At the ML-r2SCAN level, Al24 Ca16 Cu32 In1 Zn7 [P2/m, monoclinic] shows a minimum unscreened plasma energy over polarizations of 3.28 eV.